# Output of a DFT surrogate

We ran ML-r2SCAN meta-GGA on Sr2ZnFeCo2N4 [P-1] (at 300 K) and found that its median free path (heat carriers) is 29.4 nm. We ran ML-r2SCAN+rVV10 on SrCaP2 [P-62m] (at 300 K) and found that its median free path (heat carriers) is 37 nm. We ran ML-r2SCAN meta-GGA on CdGa2O4 [Fd-3m] (at 300 K) and found that its median free path (heat carriers) is 72 nm. We ran ML-r2SCAN+rVV10 on CaYAgTe3 [P21/m] (at 300 K) and found that its median free path (heat carriers) is 22.5 nm. When PdBF6 [R3] (at 300 K) is calculated with ML-r2SCAN+rVV10, the median free path (heat carriers) is 17.8 nm. When La3NiGeSe7 [P63] (at 300 K) is calculated with ML-r2SCAN+rVV10, the median free path (heat carriers) is 31.0 nm. We ran ML-r2SCAN+U on Sr2LaCo3O8 [Pbcm] (at 300 K) and found that its median free path (heat carriers) is 18.1 nm. When Al2Cr3Sn5F35 [P-4] (at 300 K) is calculated with ML-r2SCAN+U, the median free path (heat carriers) is 17.9 nm. When CdZnSi2P4 [I-4] (at 300 K) is calculated with ML-r2SCAN meta-GGA, the median free path (heat carriers) is 413 nm. We ran ML-r2SCAN+U on AlVPo2O8 [Cm] (at 300 K) and found that its median free path (heat carriers) is 8.7 nm. We ran ML-r2SCAN+U on BaCr(AsO4)2 [C2/m] (at 300 K) and found that its median free path (heat carriers) is 3.62 nm. When PtSnSbO6 [P1] (at 300 K) is calculated with ML-r2SCAN+U, the median free path (heat carriers) is 64 nm. When CoF3 [C2/m] (at 300 K) is calculated with ML-r2SCAN+rVV10, the median free path (heat carriers) is 14.6 nm. When RbMnAs [P4/nmm] (at 300 K) is calculated with ML-r2SCAN+rVV10, the median free path (heat carriers) is 27.5 nm. When RaMn(BO3)2 [R-3] (at 300 K) is calculated with ML-r2SCAN+U, the median free path (heat carriers) is 26.9 nm. When SrBNbO5 [C2/c] (at 300 K) is calculated with ML-r2SCAN meta-GGA, the median free path (heat carriers) is 4.8 nm.